Output of a DFT surrogate (not calculations):

1. Rb8FeSiPtPb18 [Pca21]: ML-r²SCAN E_coh 2.7 eV per atom
2. LaZn4Si3 [P4/mmm]: ML-r²SCAN E_coh 3.2 eV per atom
3. Cu3Ta4O12 [Im-3]: ML-r²SCAN E_coh 6.5 eV per atom
4. Sr8PtAu2In [P2/m]: ML-r²SCAN E_coh 2.9 eV per atom
5. Ca2CuAl2 [C2/m]: ML-r²SCAN E_coh 3.3 eV per atom
6. C13H10Nb2O4 [P-1]: ML-r2SCAN+rVV10 E_coh 5.6 eV per atom
7. CsNa2Ge3Sb3Se9 [P-1]: ML-r2SCAN+rVV10 E_coh 3.3 eV per atom
8. YZr7TeS7 [P63/mmc]: ML-r2SCAN+rVV10 E_coh 6.1 eV per atom
9. MgCuSi [Pnma]: ML-r²SCAN E_coh 3.6 eV per atom
10. AgPaTeO6 [P-31c]: ML-r²SCAN E_coh 5.0 eV per atom
11. SnBr2 (tin(II) bromide) [C2/m]: ML-r2SCAN+rVV10 E_coh 2.9 eV per atom
12. TiPtP [P-62m]: ML-r²SCAN E_coh 5.6 eV per atom